# Neural-network predictions (not simulated directly)

[an ML model of a dielectric-dependent hybrid + SOC] LaAlxSc1−xO3 (x = 0.75)/LaGaO3 grown on LaAlO3(001) (remark: this method failed a lab check): electron barrier from the first layer into the second = -0.3 eV
[ML-r²SCAN, averaged at 300 K, over all directions] ZnSCN [P212121]: mean hole mass = 2.1 mₑ
[ML-r2SCAN meta-GGA] VNi2 on diamond(001): interface energy = 3.5 J/m²
[ML-r2SCAN meta-GGA] Th2Hg3 [P4/m, tetragonal]: formation energy = -0.3 eV/atom